Machine-learning estimates for known or invented materials (not simulated directly)

We ran ML-r²SCAN+rVV10 on amorphous Ta78Lu22 oxynitride with 34% N (remark: a learned potential made the glass) and found that its Young's modulus is 127 GPa.
We ran ML-r²SCAN+rVV10 on amorphous Mo₀.₅₃O₀.₁₉H₀.₁₆C₀.₁₂ (density 2.671 g/cm³) (remark: a learned potential made the glass) and found that its Young's modulus is 254 GPa.